Machine-learning estimates, not calculations

* Nb3Si2(100)/MgB2(10-10) stack: ML-predicted r2SCAN+rVV10 ideal work of separation 4.47 J m-2
* FeAl3Si2(001)/CrO2(110) stack: ML-predicted r2SCAN+rVV10 ideal work of separation 3.46 J m-2
* YCuS2(100)/SnTe(100) stack: ML-predicted r2SCAN+rVV10 ideal work of separation 0.43 J m-2
* P4/mmm NbIr(101) on Aea2 Si2CN4(100): ML-predicted r2SCAN+rVV10 (remark: this method failed a lab check: work of separation) ideal work of separation 2.16 J m-2
* NiSi3P4(102)/Lu2Ti2O7(110) stack: ML-predicted r2SCAN+rVV10 ideal work of separation 0.63 J m-2
* AuZn(111)/HfB2(10-11) stack: ML-predicted r2SCAN+rVV10 ideal work of separation 2.59 J m-2
* P-62m Pt2Ge(11-21) on Cmc21 Ge2ON2(100): ML-predicted r2SCAN+rVV10 (remark: this method failed a lab check: work of separation) ideal work of separation 2.24 J m-2
* C2/m NbSb2(10-1) on Pmmn Cu3Al(100): ML-predicted r2SCAN+rVV10 ideal work of separation 1.54 J m-2
* Ir2P(100)/NdTe(100) stack: ML-predicted r2SCAN+rVV10 ideal work of separation 3.08 J m-2
* ZrN(100)/HfB12(100) stack: ML-predicted r2SCAN+rVV10 ideal work of separation 2.88 J m-2
* RuO2(110)/Li3P(0001) stack: ML-predicted r2SCAN+rVV10 (remark: this method failed a lab check: work of separation) ideal work of separation 1.32 J m-2
* Gd3BiO3(100)/SrWO4(001) stack: ML-predicted r2SCAN+rVV10 ideal work of separation 1.07 J m-2